These notes report only estimates from a machine-learned model of what the named methods would give, not calculations or measurements. Some random noise has been added.

The predicted relaxed work of adhesion for Co(0001) in contact with MoSi2(001) (molybdenum disilicide structure) across an interface containing 13.0 atoms/nm² of Cl (remark: this method has passed no lab check, and failed one on pairs that react), using estimated r2SCAN+rVV10, is 2.30 J/m².
What does estimated r2SCAN+rVV10 give for the interfacial work of separation of the Ag(001)-on-TaSi2(11-21) (C40 structure) interface carrying 2.6 N atoms per square nanometre (remark: this method has passed no lab check, and failed one on pairs that react)? about 1.8 J/m².
The estimated r2SCAN+rVV10 number for the work of adhesion (energy per area to part the interface into relaxed surfaces, leaving the impurity where the energy is lower) of an overlayer of Cu(111) on Ta-ended Ta2N(0001) (ε-Fe2N structure) with Mn impurities at 5.5e14 cm⁻² at the buried interface (remark: this method has passed no lab check, and failed one on pairs that react) is about 3.69 J/m².
Modelling rutile-type SnO2(101) covered first with 9.2 H atoms per square nanometre and then with Sn(100) (remark: this method failed a lab check: a work of adhesion's change between two substrates) with estimated r2SCAN+rVV10, one finds that the relaxed work of adhesion is 0.4 J/m².
Going by estimated r2SCAN+rVV10, the work of separation (relaxed, with the impurity staying on whichever surface gives the lower energy) for Cu(111) on WO3(010) (monoclinic tungsten trioxide structure) with an amount of S equivalent to 0.40 ML trapped beneath the film (remark: this method failed a lab check: a work of adhesion's change between two substrates) should be about 0.3 J/m².
Method: estimated r2SCAN; property: impurity-modified work of separation; structure: W(110) deposited over Cl at a coverage of 1/4 ML on Co-ended CoSi(111) (FeSi structure) (remark: not checked against measurements); value: about 1.6 J/m2.
The estimated r2SCAN number for the relaxed interfacial work of separation of NiAl(110) bonded to Ti2N(110) (anti-rutile structure) with 12.7 N atoms per square nanometre in between (remark: not checked against measurements) is 1.3 J/m².
Estimated r2SCAN relaxed work of separation (cost per unit area of detaching the film, with the impurity on the more favourable face) for the Pt(111)/rutile-type GeO2(101) interface with B at a coverage of 0.69 ML (remark: not checked against measurements): 2.21 J/m².
Based on estimated r2SCAN+rVV10, the relaxed separation work for Pd(001)/RuO2(100) (rutile structure) with 1/4 ML of O between film and substrate (remark: this method has passed no lab check, and failed one on pairs that react) is estimated at 2.0 J/m2.
What does estimated r2SCAN give for the relaxed film-substrate work of separation of the NiAl(110)/ThO2(111) (fluorite structure) boundary decorated with F at 0.81 monolayer coverage (remark: not checked against measurements)? 0.8 J/m².
Q: What is the estimated r2SCAN+rVV10 interfacial work of separation (both surfaces relaxed, impurity retained by the one that binds it more strongly) for the Pt(111)-on-Pt-ended delafossite-type PtCoO2(0001) interface carrying 0.14 ML of C (remark: this method has passed no lab check, and failed one on pairs that react)? A: 4.7 J/m2.
